At the ML-HSE06 hybrid DFT level, the (221) Tl₆TaVS₈ surface (P4̄3m, No. 215) (from the bulk band edges) shows a conduction band minimum below the vacuum level of 3.15 eV.

At the ML-HSE06 hybrid DFT level, the (111) AgAl₃Sb₂S₂ surface (P4̄m2, No. 115) (from the bulk band edges) shows a conduction band minimum below the vacuum level of 4.01 eV.

At the ML-r²SCAN+rVV10 level, the (11-20) surface of MgGaTe2 (R3m) (from the bulk band edges) shows a conduction band minimum below the vacuum level of 4.26 eV.

According to ML-r2SCAN meta-GGA, the (010) Tl₂U₂O₇ surface (P2₁/c, No. 14) (from the bulk band edges) has a conduction band minimum below the vacuum level of 3.57 eV.

According to ML-HSE06 hybrid DFT, the (10-1) surface of CrNSe2S2 (C2) (from the bulk band edges) has a conduction band minimum below the vacuum level of 4.41 eV.

According to ML-HSE06 hybrid DFT, the (102) Li₂HgSnTe₄ surface (I4̄2m, No. 121) (from the bulk band edges) has a conduction band minimum below the vacuum level of 4.51 eV.

At the ML-r2SCAN meta-GGA level, the (100) surface of Ba3Al10GeO20 (C2/m) (from the bulk band edges) shows a conduction band minimum below the vacuum level of 0.48 eV.

At the ML-HSE06 hybrid DFT level, the (112̄4) Ba₃(CO₃)I surface (P6₃/mmc, No. 194) (from the bulk band edges) shows a conduction band minimum below the vacuum level of 0.73 eV.

At the ML-r2SCAN meta-GGA level, the (010) Ca₂MgAl₂Si₃O₁₂ surface (P1̄, No. 2) (from the bulk band edges) shows a conduction band minimum below the vacuum level of 1.63 eV.

At the ML-r²SCAN+rVV10 level, the (130) surface of Sr2MgBi2 (Cmc21) (from the bulk band edges) shows a conduction band minimum below the vacuum level of 2.59 eV.

According to ML-HSE06 hybrid DFT, the (0001) TaCuSbO₆ surface (P3̄1c, No. 163) (from the bulk band edges) has a conduction band minimum below the vacuum level of 5.40 eV.

According to ML-HSE06 hybrid DFT, the (1̄25) C₁₀H₆BrNO₂ surface (P1̄, No. 2) (from the bulk band edges) has a conduction band minimum below the vacuum level of 3.72 eV.

According to ML-HSE06 hybrid DFT, the (001) Sn(SO₃)₂ surface (P2₁/c, No. 14) (from the bulk band edges) has a conduction band minimum below the vacuum level of 4.29 eV.

At the ML-HSE06 hybrid DFT level, the (001) PtO₂ surface (C2/m, No. 12) (from the bulk band edges) shows a conduction band minimum below the vacuum level of 5.84 eV.

At the ML-r2SCAN meta-GGA level, the (011̄2) Li₂Ta₄O₁₁ surface (R3̄c, No. 167) (from the bulk band edges) shows a conduction band minimum below the vacuum level of 4.51 eV.

According to ML-HSE06 hybrid DFT, the (111) Ra₂LaGaSe₄ surface (P2/m, No. 10) (from the bulk band edges) has a conduction band minimum below the vacuum level of 2.55 eV.

According to ML-HSE06 hybrid DFT, the (011) Ge₅OSe₄ surface (P2₁/c, No. 14) (from the bulk band edges) has a conduction band minimum below the vacuum level of 3.90 eV.

According to ML-r2SCAN meta-GGA, the (021) K₂LiAlN₂ surface (Ibam, No. 72) (from the bulk band edges) has a conduction band minimum below the vacuum level of -0.41 eV.

At the ML-HSE06 hybrid DFT level, the (101̄1) Rb₂PtC₂ surface (P3̄m1, No. 164) (from the bulk band edges) shows a conduction band minimum below the vacuum level of 1.34 eV.

According to ML-r²SCAN+U, the (0001) surface of RaNi2(PO4)2 (R-3) (from the bulk band edges) has a conduction band minimum below the vacuum level of 0.75 eV.

According to ML-HSE06 hybrid DFT, the (100) MgNi₃BiAu₁₂S₁₁ surface (Pnma, No. 62) (from the bulk band edges) has a conduction band minimum below the vacuum level of 4.64 eV.

According to ML-HSE06 hybrid DFT, the (010) Pd₂PbW₂Se₇S surface (Cm, No. 8) (from the bulk band edges) has a conduction band minimum below the vacuum level of 4.18 eV.

At the ML-r2SCAN meta-GGA level, the (012) Pb₆B₁₀O₂₁ surface (P1̄, No. 2) (from the bulk band edges) shows a conduction band minimum below the vacuum level of 2.09 eV.

At the ML-HSE06 hybrid DFT level, the (001) Ta₄Mn₉Nb₂O₂₄ surface (P2₁/m, No. 11) (from the bulk band edges) shows a conduction band minimum below the vacuum level of 2.84 eV.

At the ML-HSE06 hybrid DFT level, the (110) GdIn₂VO₆ surface (C2/c, No. 15) (from the bulk band edges) shows a conduction band minimum below the vacuum level of 3.10 eV.

According to ML-r2SCAN meta-GGA, the (001) BiPaO₄ surface (P1̄, No. 2) (from the bulk band edges) has a conduction band minimum below the vacuum level of 2.90 eV.

At the ML-r2SCAN meta-GGA level, the (101) Zr₃Ni₄Bi₂Sb₂ surface (I4̄2m, No. 121) (from the bulk band edges) shows a conduction band minimum below the vacuum level of 3.79 eV.

According to ML-r2SCAN meta-GGA, the (100) Ag₃TaO₄ surface (P4₁22, No. 91) (from the bulk band edges) has a conduction band minimum below the vacuum level of 4.28 eV.

According to ML-r²SCAN+rVV10, the (210) Sr₂CsSbS₅ surface (Pnma, No. 62) (from the bulk band edges) has a conduction band minimum below the vacuum level of 3.11 eV.

At the ML-r2SCAN meta-GGA level, the (310) surface of K3Al5SiPb15N2O38 (C2/m) (from the bulk band edges) shows a conduction band minimum below the vacuum level of 3.93 eV.

At the ML-r2SCAN meta-GGA level, the (100) Ra₃Ge₂O₇ surface (Cmcm, No. 63) (from the bulk band edges) shows a conduction band minimum below the vacuum level of 1.16 eV.

According to ML-HSE06 hybrid DFT, the (100) Nd₂O₂Se surface (P4/nmm, No. 129) (from the bulk band edges) (remark: 4f levels left out) has a conduction band minimum below the vacuum level of 1.48 eV.